HoPd2Ag (space group P4/mmm), single Ag ↔ Pd site swap, charge: 0
functional: ML-DFT (r2SCAN)
energy to exchange two nearby atoms: 0.30 eV

Zn31Si12 (space group P321), single Zn ↔ Si site swap, charge: 0
functional: ML-DFT (r2SCAN)
energy to exchange two nearby atoms: -0.07 eV

Ca3Ge2O7 (space group Cmcm), single Ge ↔ Ca site swap, charge: 0
functional: ML-DFT (r2SCAN)
energy to exchange two nearby atoms: 3.96 eV

PdTiO3 (space group R-3), single Pd ↔ Ti site swap, charge: 0
functional: ML-r²SCAN+U
energy to exchange two nearby atoms: 1.48 eV

Ba2SnTiO6 (space group Fm-3m), single Ti ↔ Sn site swap, charge: 0
functional: ML-DFT (r2SCAN)
energy to exchange two nearby atoms: 0.16 eV

Au4AlP10 (space group R3m), Au and Al on each other's sites, charge: 0
functional: ML-DFT (r2SCAN)
energy to exchange two nearby atoms: 0.86 eV

CaYPd4Ga2 (space group P-6m2), Pd and Ga on each other's sites, charge: 0
functional: ML-DFT (r2SCAN)
energy to exchange two nearby atoms: 0.94 eV

HfTiZn2 (space group P4/mmm), single Zn ↔ Ti site swap, charge: 0
functional: ML-DFT (r2SCAN)
energy to exchange two nearby atoms: 1.23 eV

GaSbO4 (space group P2/c), Ga and Sb on each other's sites, charge: 0
functional: ML-DFT (r2SCAN)
energy to exchange two nearby atoms: 1.15 eV

NiAlGe (space group Fm-3m), single Al ↔ Ge site swap, charge: 0
functional: ML-DFT (r2SCAN)
energy to exchange two nearby atoms: 0.63 eV

YRu2 (space group Fd-3m), single Ru ↔ Y site swap, charge: 0
functional: ML-DFT (r2SCAN)
energy to exchange two nearby atoms: 3.21 eV

Mn2AlZnGa4Cu4 (space group P3m1), Cu and Al on each other's sites, charge: 0
functional: ML-DFT (r2SCAN)
energy to exchange two nearby atoms: 0.24 eV

Ba7Ir12Co12 (space group R-3m), single Co ↔ Ir site swap, charge: 0
functional: ML-DFT (r2SCAN)
energy to exchange two nearby atoms: -0.09 eV

BaZrO3 (space group Pm-3m), single Ba ↔ Zr site swap, charge: 0
functional: ML-DFT (r2SCAN)
energy to exchange two nearby atoms: 6.83 eV

BeIn2B10S19 (space group Pna2_1), single B ↔ In site swap, charge: 0
functional: ML-r²SCAN+rVV10
energy to exchange two nearby atoms: 1.72 eV

ZrRuP2 (space group P4/mmm), single Ru ↔ P site swap, charge: 0
functional: ML-DFT (r2SCAN)
energy to exchange two nearby atoms: 2.62 eV